1. K4CdSbAs (R3m), (10-11) surface: ML-r2SCAN+rVV10 ionization potential (IP) 2.45 eV
2. Ba2SnO4 (P-3m1), (11-20) surface: ML-r2SCAN ionization potential (IP) 4.68 eV
3. Cd₃ZnSe₄ (P-43m, #215), indium on the cadmium site (In_Cd): ML-r2SCAN+rVV10 with HSE06 band edges (remark: further charges may be stable) (+/0) CTL above the VBM 1.69 eV
4. Cs₅In₅Po₆S₄ (Cc, #9): ML-r2SCAN+rVV10 hole effective mass 2.73 m_0
5. boron nitride (P6₃/mmc, #194), silicon on the nitrogen site (Si_N): ML-r2SCAN+rVV10 with HSE06 band edges (remark: further charges may be stable) (0/−) CTL above the VBM 2.92 eV
6. Li₄Nd₃Ge₄(010) slab (Immm, #71): ML-r2SCAN surface energy per unit area 1.12 J m⁻²
7. 1L WS₂/Ru(10-11): ML-r2SCAN+rVV10 with HSE06 band edges (remark: this method failed a lab check) barrier height ΦBn 0.87 eV
8. solid solution of barium in silver at a temperature of 600 K: ML-r2SCAN free energy change per solute atom on segregation from the bulk to grain boundaries -1.36 eV
9. BeAl₂GeN₄ (I-42m, #121), silicon on the aluminum site (Si_Al): ML-DD-RSH-CAM (remark: further charges may be stable) (+/0) CTL above the VBM 5.32 eV
10. amorphous SiO₂-Al₂O₃ (molar ratio 98:2): ML-HSE06 (remark: a learned potential made the glass) estimated band gap (tail states included) 6.26 eV
11. Li₃SeF (P2₁/c, #14): ML-HSE06 estimated energy band gap 4.37 eV
12. Y2CrSO7 (Imma): ML-r2SCAN+U (remark: without LO-TO splitting) highest optical phonon frequency at Γ 975 cm⁻¹
13. film of I4/mcm Hf₂Si(211) on C2/m Ga₄GeO₈(001): ML-r2SCAN+rVV10 with HSE06 band edges (remark: this method failed a lab check) barrier height ΦBn 0.42 eV
14. Pt₄Ge (P4/nmm, #129): ML-r2SCAN ρ(300 K) 16.8 uOhm cm
15. Rh₂TcOs(110) slab (Fm-3m, #225): ML-r2SCAN work function Φ 4.70 eV
16. BaAlTaO₅ (C2/c, #15): ML-r2SCAN high-frequency relative permittivity 3.79